About these data: all values are estimated by a machine-learned model of the named method and are neither calculated nor measured. Some random noise has been added.

In surrogate r²SCAN, the interfacial segregation energy (energy at the preferred interface site, taking the semiconductor interior as zero) associated with the vanadium interstitial at an interface site in the a-Y0.8Ta0.2O1.7/SiGe3(001) stack (remark: an idealized interface; a learned potential made the glass) is -2.2 eV.
Surrogate r²SCAN | an interstitial Ti atom at an interface site in the YAs/Si(100) stack (remark: an idealized interface) | dopant segregation energy | about -0.8 eV
The surrogate r²SCAN segregation energy (final minus initial energy as the dopant leaves the semiconductor interior for the best interface site) for a single O interstitial at the BaGe/Si(111) interface (remark: an idealized interface) is -1.7 eV.
Surrogate r²SCAN dopant segregation energy (positive if the dopant prefers the semiconductor interior to every interface site) for Ga on the Si sublattice at the interface between Pd and Si(111) (remark: an idealized interface): -1.1 eV.
With the surrogate r²SCAN functional, the interface segregation energy for an interface between Al (fcc) and SiGe(110) containing Ru at an interstitial site (remark: an idealized interface) works out to -3.2 eV.
In this work, the dopant segregation energy for the CoSi2 (fluorite type)/Ge(110) interface with substitutional C on the Ge site (remark: an idealized interface) at the surrogate r²SCAN level is 0.0 eV.
